Machine-learning estimates, not calculations

Task: estimate the estimated r2SCAN+rVV10 result for monoclinic Pt₆Si₅(001) on a hexagonal Mg(101̄1) substrate.
Answer: W_sep 2.8 J/m^2

Q: What does estimated r2SCAN+rVV10 give for tetragonal Pt₂Si(101) on a hexagonal SrPd₅(101̄0) substrate?
A: The W_sep is 3.1 J/m^2.

Q: What does estimated r2SCAN+rVV10 give for tetragonal Zr₂Ni(211) on a trigonal CaZn₂P₂(0001) substrate (remark: this method failed a lab check: work of separation)?
A: The W_sep is 2.8 J/m^2.

Task: estimate the estimated r2SCAN+rVV10 result for R-3m PdCoO2(01-12) on P63mc ZnO(10-10) (remark: this method failed a lab check: work of separation).
Answer: W_sep 1.4 J/m^2

Q: What does estimated r2SCAN+rVV10 give for hexagonal ThNi₂(101̄1) on a cubic ScAl₃(111) substrate?
A: The W_sep is 2.8 J/m^2.

Q: What does estimated r2SCAN+rVV10 give for cubic ZrRu(100) on a trigonal NiTe₂(0001) substrate?
A: The W_sep is 2.8 J/m^2.

Q: What does estimated r2SCAN+rVV10 give for cubic Mg₂Si(111) on a cubic BP(110) substrate?
A: The W_sep is 0.9 J/m^2.

Q: What does estimated r2SCAN+rVV10 give for cubic CoGa(111) on a cubic RhSi(100) substrate?
A: The W_sep is 3.9 J/m^2.